Machine-learning estimates, not calculations

β-Si3N4, nearest-neighbour configuration of substitutional Mg on the Si site and In occupying one Si site / estimated HSE06 / binding energy for In_Si(-1) + Mg_Si(0) → In_Si–Mg_Si(-1): 0.48 eV
polar orthorhombic HfO2, Be_Hf-Si_Hf pair / ML-estimated HSE06 / fixed-charge binding energy for Be_Hf(0) + Si_Hf(+1) → Be_Hf–Si_Hf(+1): 1.32 eV
cuprite (Cu2O), Cl_O-Ge_Cu pair / surrogate HSE06 / binding energy for all-neutral constituents: 1.3 eV
theta-Al2O3, magnesium on the aluminum site paired with a Nb_Al substitution / ML-predicted HSE06 / binding energy (positive if they attract) (Mg_Al(-1) + Nb_Al(+1) → Mg_Al–Nb_Al(0)): 0.63 eV
rutile SnO2 [P42/mnm], Ca_Sn-Cl_i pair / ML-predicted HSE06 / binding energy (positive if they attract) (Ca_Sn(0) + Cl_i(+2) → Ca_Sn–Cl_i(+2)): 1.44 eV
diamond-cubic Ge, first-neighbour pair formed by Cr at an interstitial site and a single N atom replacing Ge / surrogate HSE06 / charge-conserving binding energy for N_Ge(0) + Cr_i(+1) → N_Ge–Cr_i(+1): 1.67 eV
SiGe, ordered as zinc blende (the real alloy is random), substitutional phosphorus on the silicon sublattice beside boron on the germanium site / ML-predicted HSE06 / binding energy, neutral complex from neutral partners: 1.33 eV
wurtzite ZnO [P63mc], Ti in place of one Zn atom beside a F atom occupying an O site / ML-HSE06 / fixed-charge binding energy (q = +3): -1.22 eV
2H-WSe2 [P63/mmc], selenium vacancy beside a scandium atom occupying a tungsten site / ML-estimated HSE06 / binding energy (positive if they attract) (Sc_W(+1) + v_Se(0) → Sc_W–v_Se(+1)): 1.22 eV
A-La2O3, first-neighbour pair formed by Nb occupying one La site and Ba on the La sublattice / surrogate HSE06 / binding energy (positive if they attract) (Ba_La(-1) + Nb_La(-1) → Ba_La–Nb_La(-2)): 0.1 eV
InGaZnO4 [P2/m], La_Ga-Se_O pair, an ordered alloy / surrogate HSE06 / binding energy, neutral complex from neutral partners: 0.11 eV
α-quartz SiO2 [P3221], Ca on Si's site next to Zr on Si's site / estimated HSE06 / pair binding energy (Ca_Si(+2) + Zr_Si(0) → Ca_Si–Zr_Si(+2)): 0.64 eV
CuAu-I ordered InGaAs2 [P-4m2], W_Ga substitutional defect adjacent to F on the As sublattice, an ordered alloy / estimated HSE06 / pair binding energy at total charge +1: 0.75 eV
zinc-blende CdTe [F-43m], Ca_Cd substitution paired with a Fe interstitial / ML-estimated HSE06 / charge-neutral pair binding energy: 0.12 eV
zircon, ZrSiO4, Sc on Si's site next to interstitial Mn / ML-HSE06 / binding energy associated with Sc_Si(-1) + Mn_i(+2) → Sc_Si–Mn_i(+1): 1.2 eV
2H-WS2, B on W's site next to N on S's site / ML-HSE06 / binding energy with the Fermi level at the conduction band's bottom: -1.45 eV
wurtzite GaN [P63mc], complex of Al in place of one Ga atom and Si replacing a N atom / ML-predicted HSE06 / binding energy (positive if they attract) (between neutral defects): -0.16 eV
zinc-blende BAs, first-neighbour pair formed by In substituting for B and the Ni interstitial / surrogate HSE06 / binding energy (positive if they attract) (In_B(0) + Ni_i(0) → In_B–Ni_i(0)): 0.02 eV
wurtzite AlN, Ba_Al-Y_Al complex / surrogate HSE06 / binding energy (positive if they attract) (Ba_Al(-1) + Y_Al(0) → Ba_Al–Y_Al(-1)): 0.05 eV
4H-SiC, complex of substitutional aluminum on the silicon sublattice and substitutional chlorine on the carbon sublattice / surrogate HSE06 / binding energy with the Fermi level at the conduction band's bottom: 0.58 eV
diamond (C), complex of B substituting for C and a F interstitial / surrogate HSE06 / binding energy of the -2 complex: -1.4 eV
CaF2 [Fm-3m], nearest-neighbor pair of a Ti_Ca substitution and a niobium atom occupying a calcium site / ML-HSE06 / binding energy associated with Nb_Ca(+1) + Ti_Ca(0) → Nb_Ca–Ti_Ca(+1): 0.55 eV
hafnon, HfSiO4, Be on Hf's site next to Be on Si's site / estimated HSE06 / binding energy for all-neutral constituents: 1.88 eV
cubic Y2O3 [Ia-3], substitutional magnesium on the yttrium sublattice next to a Mo_Y substitution / ML-predicted HSE06 / binding energy of the complex formed via Mg_Y(-1) + Mo_Y(-1) → Mg_Y–Mo_Y(-2): -0.06 eV
orthorhombic Si2N2O, Mo at a site normally held by Si as a nearest neighbour of Cl occupying one O site / surrogate HSE06 / energy gain upon Cl_O(+1) + Mo_Si(0) → Cl_O–Mo_Si(+1): 0.74 eV
wurtzite BeO [P63mc], nearest-neighbor pair of a missing O atom and substitutional Cl on the O sublattice / ML-predicted HSE06 / fixed-charge binding energy for Cl_O(-1) + v_O(-2) → Cl_O–v_O(-3): 2.92 eV
zinc-blende AlAs, complex of a Mo atom occupying an Al site and W substituting for Al / ML-predicted HSE06 / binding energy (positive if they attract) (Fermi level at mid-gap): 0.24 eV
rutile GeO2, single As atom replacing O and a single Cu atom replacing Ge on neighbouring sites / ML-predicted HSE06 / binding energy (positive if they attract) (Fermi level at the valence band's top): 4.4 eV
HfZrO4 [Pc], Ta on Zr's site next to W on Zr's site, an ordered alloy / estimated HSE06 / fixed-charge binding energy (q = -4): 0.16 eV
rutile TiO2, nearest-neighbour pair of the Ta-on-Ti substitution and W substituting for Ti / estimated HSE06 / binding energy associated with Ta_Ti(+1) + W_Ti(+1) → Ta_Ti–W_Ti(+2): 0 eV
zinc-blende ZnSe [F-43m], S_Se-Sb_Zn complex / ML-estimated HSE06 / reaction energy gain for S_Se(0) + Sb_Zn(-1) → S_Se–Sb_Zn(-1): 0.35 eV
cubic BN, 1NN complex of Si on the B sublattice with the Mn interstitial / ML-predicted HSE06 / complex binding energy, Si_B(+1) + Mn_i(+1) → Si_B–Mn_i(+2): -0.48 eV